Rough figures, taken from calculations and perturbed at random.

The approximate DFT (r2SCAN) data give the migration barrier (along [1 0 0]) for interstitial Cu diffusion in ordered Hf0.5Zr0.5O2 (Pc, ordered ferroelectric, +2 charge state, unpaired electrons: 1) as 1.8 eV.
Result for Ga migration by the interstitial mechanism in Al2O3 (C2/m, θ-phase, charge +1), approximate hybrid DFT (HSE06) level, migration barrier (along [0 1 0]): about 0.7 eV.
Density functional theory with approximate DFT (r2SCAN) puts the migration barrier (along [0 0 1]) for interstitial P diffusion in zirconium silicate (I4_1/amd, zircon-type, -1 charge state) at 0.96 eV.
Note that the approximate DFT (r2SCAN) migration barrier (within the (0 0 1) plane) for diffusion of O-site F via O vacancies in zirconium dioxide (P4_2/nmc, tetragonal, +3 charge state) (remark: The guest and the vacancy have formal charges of one sign, so they may repel, and be kept together only by the definition) is about 0.91 eV.
Note that the approximate hybrid DFT (HSE06) migration barrier (in all three dimensions) for interstitial Hf diffusion in cadmium telluride (F-43m, zinc-blende, +4 charge state) is about 2.0 eV.
At the approximate DFT (r2SCAN) level, the migration barrier (in all three dimensions) for interstitial F diffusion in copper (Fm-3m, fcc) is about 0.1 eV.
Here the migration barrier (in all three dimensions) for interstitial Hf diffusion in silicon carbide (F-43m, 3C, +4 charge state) is given by approximate DFT (r2SCAN) as 2.8 eV.
The approximate hybrid DFT (HSE06) number for the migration barrier (in all three dimensions) of interstitial Ag diffusion in gallium arsenide (F-43m, zinc-blende, +1 charge state) is about 0.1 eV.
Modelling Cr migration by the interstitial mechanism in InGaAs2 (P-4m2, ordered zinc-blende, charge +1, unpaired electrons: 5) with approximate DFT (r2SCAN), one finds that the migration barrier (within the (0 0 1) plane) is 0.75 eV.
Within approximate hybrid DFT (HSE06), the migration barrier (within the (0 0 1) plane) for diffusion of La-site Al via La vacancies in lanthana (P-3m1, hexagonal, -3 charge state) (remark: The lowest form's or the saddle's largest moves, in the smaller cell and then in HSE06, add up to over 0.8 Å, so HSE06's value is less sure) comes to about 1.68 eV.
We consider interstitial Ag diffusion in calcium fluoride (Fm-3m, fluorite-type, neutral, unpaired electrons: 1), for which the approximate hybrid DFT (HSE06) migration barrier (in all three dimensions) is 1.03 eV.
For the migration barrier (in all three dimensions) for interstitial Ni diffusion in magnesium oxide (Fm-3m, rock-salt, +2 charge state, unpaired electrons: 2), the approximate DFT (r2SCAN) value is about 0.7 eV.
Here the migration barrier (in all three dimensions) for interstitial Mn diffusion in yttria (Ia-3, bixbyite, +3 charge state, unpaired electrons: 4) (remark: r2SCAN's barrier changed by -0.33 eV from the smaller supercell to the larger, so it may not be converged in the cell's size) is given by approximate DFT (r2SCAN) as about 1.33 eV.
The approximate DFT (r2SCAN) migration barrier (in all three dimensions) for Cl migration by the interstitial mechanism in MgO (Fm-3m, rock-salt, charge +1) is about 2.46 eV.
Result for interstitial Be diffusion in zirconium silicate (I4_1/amd, zircon-type, +2 charge state), approximate DFT (r2SCAN) level, migration barrier (along [0 0 1]): about 0.41 eV.
Turning to interstitial B diffusion in hafnium silicate (I4_1/amd, zircon-type, +3 charge state), the approximate DFT (r2SCAN) migration barrier (along [0 0 1]) amounts to 0.4 eV.
